ML-RPBE predicts that the cubic SiNiS (100) surface (space group No. 198) has a RPBE-calculated hydrogen adsorption energy ΔE_H* of -0.20 eV. ML-r²SCAN+rVV10 with HSE06 band edges gives Li on the Mg site (Li$_\text{Mg}$) in α-magnesium antimonide (Δμ at the growth limit of lowest defect ΔH$_{f}$) (remark: further charges may be stable) a formation energy ΔE$_{f}$ with the Fermi level at the center of the bandgap of -0.01 eV. ML-r²SCAN+rVV10 gives C6H4O2N2 (space group P-1) a bulk modulus B of 15.3 GPa. ML-DFT-r2SCAN predicts that a dilute Sn solute in Nb (space group Im-3m) has an E$_{sol}$ relative to the pure solute element of -0.80 eV. ML-DFT-r2SCAN gives the hexagonal Zr$_{2}$Bi (10$\bar{1}$0) surface (space group No. 194) a workfunction of 3.86 eV. ML-r²SCAN+rVV10 gives orthorhombic CoB(001) grown on orthorhombic Ag$_{2}$SiO$_{3}$(001) (remark: this method failed a lab check) a separation work of 2.43 J m⁻². ML-r²SCAN with HSE06 band edges predicts that the O-terminated diamond(001)/FePt$_{3}$ interface (remark: this method failed a lab check) has an n-type Schottky barrier height of 2.95 eV. ML-DFT-r2SCAN gives the (10-10) surface of Ca2AlN (space group P63/mmc) a fluorine adsorption energy calculated with the r²SCAN functional of -2.99 eV. ML-r²SCAN+rVV10 with HSE06 band edges predicts that P on the Te site (P$_\text{Te}$) in rhombohedral Sb$_{2}$Te$_{3}$ (antimony telluride) (space group No. 166) (Δμ at the growth limit of lowest defect ΔH$_{f}$) (remark: further charges may be stable) has a formation energy ΔE$_{f}$ with the Fermi level at the center of the bandgap of 0.36 eV. ML-DFT-r2SCAN predicts that a dilute Sc solute in body-centered cubic titanium has an E$_{sol}$ relative to the pure solute element of 0.56 eV. ML-DFT-r2SCAN predicts that Sr3AtO6 (space group R-3) has an average linear thermal expansivity at T = 300 K of 10.0 10⁻⁶/K. ML-DFT-r2SCAN predicts that HfNbBiSi₂ (space group C2/m) has a formation energy from the elements of -0.44 eV atom⁻¹. ML-DFT-r2SCAN gives trigonal HfTaAl$_{4}$Pd$_{16}$ (space group No. 147) a Drude plasma energy ħΩ_p of 3.00 eV. ML-r²SCAN+rVV10 predicts that tetragonal Ba$_{2}$SeS (space group No. 109) has a bulk modulus B of 41.3 GPa. ML-DFT-r2SCAN predicts that a (0001) slab of rhombohedral LaOF (lanthanum oxyfluoride) (space group No. 166) has an ionization energy of 5.88 eV. ML-r²SCAN with hybrid band edges predicts that a Si$_{0.4}$Hf$_{0.6}$O$_{2}$/GaP stack (remark: a learned potential made the glass; this method failed a lab check) has a ΔE$_{c}$ (Hf$_{0.6}$Si$_{0.4}$O$_{2}$ minus GaP) of 2.12 eV.